Machine-learning estimates (not simulated directly):

Q: What does ML-r2SCAN give for the (101) surface of ScAuSb2 (P4/nmm)?
A: The work function is 4.56 eV.

Task: estimate the ML-r2SCAN result for a (0 1 0) slab of O1 Sc2 Zr1 (Cmmm).
Answer: work function 3.38 eV

Task: estimate the ML-r2SCAN result for the (100) surface of Y2CoGa3 (Cm).
Answer: work function 3.12 eV

Task: estimate the ML-r2SCAN result for the (12-32) surface of TiNb7 (R-3m).
Answer: work function 3.83 eV

Task: estimate the ML-r2SCAN result for a (10-11) slab of Cu1 Ge1 Zr1 (P63/mmc).
Answer: work function 3.71 eV

Task: estimate the ML-r2SCAN result for a (0001) slab of C1 Hf2 Sn2 (P63/mmc).
Answer: work function 5.11 eV

Q: What does ML-r2SCAN give for a (0 0 1) slab of K2 Se4 Sn1 Zr1 (P2/m)?
A: The work function is 1.97 eV.

Task: estimate the ML-r2SCAN result for a (2 1 1) slab of Ga1 Ti3 (Pm-3m).
Answer: work function 3.82 eV